Output of a DFT surrogate for known or invented materials (not calculations).

Ba2IO4 [I4/mmm], (105) surface; ML-BEEF-vdW, on RPBE's structures; adsorption energy ΔE_ads of CO calculated with the BEEF-vdW functional -0.64 eV
Mn3CdO [Cmcm], (001) surface; ML-r2SCAN meta-GGA; E_ads(F) from r2SCAN -1.55 eV
Ta7B2 [Pmc2_1], (110) surface plane; an ML model of the study of adsorption in HSE06 (starting from r2SCAN's structures); HSE06 adsorption energy of N -2.84 eV
BaNi2As2 [I4/mmm], (110) surface plane; an ML model of the study of adsorption in HSE06+D4 (starting from r2SCAN+rVV10's structures); adsorption energy ΔE_O calculated with HSE06+D4 -0.04 eV
OGe [Pnma], (011) surface plane; ML-r2SCAN meta-GGA; E_ads(H) from r2SCAN 0.69 eV
MgSrPrNbO6 [P-1], (1-12) surface plane; ML-RPBE; RPBE adsorption energy of S 0.24 eV
Y2CoTi2N5 [Cm], (100) surface plane; an ML model of the study of adsorption in HSE06+D4 (starting from r2SCAN's structures); adsorption energy ΔE_O calculated with HSE06+D4 -0.52 eV
TiNi2B2 [I4/mmm], (101) surface plane; an ML model of the study of adsorption in HSE06+D4 (starting from r2SCAN's structures); adsorption energy ΔE_F calculated with HSE06+D4 -2.06 eV
NiV2O4 [Fd-3m], (311) surface plane; an ML model of the study of adsorption in HSE06 (starting from r2SCAN's structures); ΔE_ads(CO) at the HSE06 level -1.24 eV
molybdenum disilicide [P6_3/mmc], (0001) surface plane; ML-RPBE; RPBE adsorption energy of H -0.19 eV
Sr2MoO4 [Pccn], (001) surface plane; ML-RPBE; RPBE adsorption energy of C 4.12 eV
InIr(BO3)2 [R-3], (0001) surface plane; an ML model of the study of adsorption in HSE06 (starting from r2SCAN's structures); ΔE_ads(CO) at the HSE06 level -1.50 eV